NiPSe₃ (C2/m, monoclinic) was studied in ML-r2SCAN+rVV10, where its electron effective mass equals 1.98 m_e.
Within ML-r2SCAN with HSE06's shift, a-In₆Ge₁₀P₁₀Se₇₄ (remark: a learned potential made the glass; this method failed a lab check) is found to have a predicted Tauc gap of 1.57 eV.
Within ML-r2SCAN+rVV10, amorphous Hf74Nb15Al7Si4 oxide (remark: a learned potential made the glass) is found to have a Young's modulus of 136 GPa.
Ca₄PNTe (Cmcm, orthorhombic) was studied in ML-r2SCAN+rVV10, where its hole mass equals 0.55 m_e.
largely disordered Y₃Ru on an a-Al₂O₃ substrate, with 2 interfacial O atoms per nm² was studied in ML-DFT-r2SCAN (remark: a learned potential made the glass), where its unrelaxed work of separation equals 4.02 J/m².
Within ML-DFT-HSE06, Ag₂BaGeTe₂S₂ (C2, monoclinic) is found to have an electronic permittivity of 7.01.
SnLiF₄ (Iba2, orthorhombic) was studied in ML-DFT-HSE06, where its predicted band gap equals 4.78 eV.
Within ML-DFT-r2SCAN, KCuAsO4 (I-4) is found to have a hole mass of 9.2 m_e.
A dilute Se solute in Sc (Fm-3m) was studied in ML-DFT-r2SCAN, where its heat of solution from its element equals -2.16 eV.
a-Ge₂₀As₃₉Te₄₁ was studied in ML-r2SCAN+rVV10 (remark: a learned potential made the glass), where its density equals 5.19 g/cm³.
A neutral vacant copper site in CdCuTlSiS₄ (P3₁, trigonal) (in the copper-rich limit) was studied in ML-DFT-r2SCAN, where its formation energy equals 0.68 eV.
Within an ML model of a dielectric-dependent hybrid+SOC, the interface of potassium niobate with BaGe₀.₇₅Sn₀.₂₅O₃, pseudomorphic on KTaO₃(001) (remark: this method failed a lab check) is found to have a hole barrier from the first layer into the second of -0.12 eV.
Within ML-r2SCAN+rVV10, HgAg₄Br₃Cl (I4̄2m, tetragonal) is found to have a shear modulus of 4.24 GPa.
Cobalt on the germanium site in CdGeAsP (I2₁2₁2₁, orthorhombic) (under the most favorable growth conditions for the defect) was studied in ML-r2SCAN with HSE06 band edges (remark: further charges may be stable), where its formation energy with Fermi level in mid gap equals 2.14 eV.
Within ML-r2SCAN with HSE06 band edges, the AlGaN₂(0001)–VFe interface (remark: this method failed a lab check) is found to have an electron barrier of 1.10 eV.
Within ML-HSE06+SOC, the interface of gallium nitride with gallium nitride, pseudomorphic on GaN(0001) (remark: this method failed a lab check) is found to have a hole barrier from the first layer into the second of 0.00 eV.
indium sulfide (001) [I4₁/amd] covered by lanthanum oxide (0001) [P3̄m1] was studied in ML-r2SCAN+rVV10 (remark: this method failed a lab check), where its work of separation equals 0.87 J/m².
Within ML-r2SCAN and r2SCAN+rVV10, YBGeS4 (P21) is found to have an electronic permittivity of 6.20.
Within ML-r2SCAN+rVV10 with HSE06 band edges, potassium chloride (100) [Fm3̄m] on a lanthanum vanadate (001) [P2₁/c] substrate is found to have a valence offset (film less substrate) of 0.44 eV.
CaY₆N₂ (P3̄1m, trigonal) was studied in ML-DFT-r2SCAN, where its shear modulus equals 24.4 GPa.
Pt₃Fe₂₆(0001) (R3m, rhombohedral) was studied in ML-DFT-r2SCAN, where its work function equals 4.28 eV.
Tc₃Mg on an a-Al₂O₃ substrate was studied in ML-DFT-r2SCAN (remark: a learned potential made the glass; this method failed a lab check), where its effective work function equals 3.53 eV.
amorphous Ta₆₇La₃₃ alloy was studied in ML-DFT-r2SCAN (remark: a learned potential made the glass), where its formation energy equals 0.27 eV/atom.
a-Cr₆₂N₃₈ was studied in ML-DFT-r2SCAN (remark: a learned potential made the glass; the modulus is about 15% above a fully relaxed glass's), where its Young's modulus equals 157 GPa.